Task: estimate the ML-r2SCAN+U+rVV10 result for tetragonal Tl2VBr4F2 (space group I4/mmm).
Answer: energy of formation -1.47 eV per atom